Surrogate-model predictions for materials that may not exist (not simulated directly)

When Al$_{3}$Zr$_{10}$N$_{16}$ (space group R$\bar{3}$m, rhombohedral) is calculated with ML-r2SCAN, quasi-harmonic to first order, the r2SCAN-calculated average linear thermal expansivity at T = 300 K is 6.8 10⁻⁶/K.

When Fe$_{3}$GaO$_{6}$ (space group Pna2$_{1}$, orthorhombic) is calculated with ML-r2SCAN+U, the α$_{V}$/3 at 300 K is 7.2 10⁻⁶/K.

When Ta$_{9}$Mo$_{2}$S$_{20}$ (space group C2/m, monoclinic) is calculated with ML-r2SCAN, quasi-harmonic to first order, the r2SCAN-calculated average linear thermal expansivity at T = 300 K is 9.3 10⁻⁶/K.

When Ti9In3N2 (space group P-3m1) is calculated with ML-DFT-r2SCAN, the α$_{V}$/3 at 300 K is 8.3 10⁻⁶/K.

When PtSi (space group P6$_{3}$/mmc, hexagonal) is calculated with ML-r2SCAN, quasi-harmonic to first order, the r2SCAN-calculated average linear thermal expansivity at T = 300 K is 9.7 10⁻⁶/K.

When Ti$_{3}$CN (space group R$\bar{3}$, rhombohedral) is calculated with ML-DFT-r2SCAN, the α$_{V}$/3 at 300 K is 5.7 10⁻⁶/K.

When BaThInP$_{3}$ (space group Cmcm, orthorhombic) is calculated with ML-DFT-r2SCAN, the α$_{V}$/3 at 300 K is 11.4 10⁻⁶/K.

When GaTi$_{3}$N$_{2}$ (space group P6$_{3}$/mmc, hexagonal) is calculated with ML-r2SCAN, quasi-harmonic to first order, the r2SCAN-calculated average linear thermal expansivity at T = 300 K is 8.0 10⁻⁶/K.

We ran ML-DFT-r2SCAN on La3Mg4Al2 (space group C2/m) and found that its α$_{V}$/3 at 300 K is 14.4 10⁻⁶/K.

When Sc$_{3}$BeB$_{5}$ (space group R32, rhombohedral) is calculated with ML-DFT-r2SCAN, the α$_{V}$/3 at 300 K is 6.8 10⁻⁶/K.

We ran ML-r2SCAN, quasi-harmonic to first order on Ca3SiO5 (space group P63mc) and found that its r2SCAN-calculated average linear thermal expansivity at T = 300 K is 9.9 10⁻⁶/K.

We ran ML-r2SCAN, quasi-harmonic to first order on Nd$_{3}$Ir$_{2}$Be$_{13}$ (space group Cmm2, orthorhombic) and found that its r2SCAN-calculated average linear thermal expansivity at T = 300 K is 10.2 10⁻⁶/K.